Approximate values from a learned model for real and hypothetical materials (not simulated directly):

Calculations on the (111) face of Ba₆SiO₈ in Fm3̄m with ML-r²SCAN yield a surface energy per unit area of 0.43 J m⁻².
With ML-r2SCAN+rVV10 with HSE06 band edges, we obtain for a film of CuZn(110) on fluorite-type CdF₂(110) an n-type barrier height of 0.55 eV.
Calculations on a Se vacancy in Ba₅In₂Se₈ in Fmm2 (in the growth regime where the defect forms most readily) with ML-r2SCAN with HSE06 band edges (remark: further charges may be stable) yield an energy of defect formation with the Fermi level at the gap centre of 1.10 eV.
With ML-r2SCAN+rVV10, we obtain for a-Ge₄₃Se₃₁Te₂₆ (remark: a learned potential made the glass) a Young's modulus E of 24.8 GPa.
With ML-r2SCAN with HSE06's shift, we obtain for amorphous Ta65Si35 oxide (remark: a learned potential made the glass; this method failed a lab check) an estimated Tauc gap of 4.93 eV.
Calculations on a film of Ce(001) on β-YF3-type YF₃(111) with ML-r2SCAN+rVV10 (remark: this method failed a lab check) yield an ideal work of separation of 0.96 J m⁻².
Calculations on NaIn₃GaTe₃Se₂ in P312 with ML-r2SCAN+rVV10 yield an E_f of -0.63 eV per atom.
With ML-r²SCAN, we obtain for amorphous SiO₂/HfO₂ with a mixed-oxide dipole layer (75% Ho, 25% Cs) (remark: a learned potential made the glass; this method failed a lab check; the HfO2 is largely crystalline) a threshold voltage shift of -0.700 V.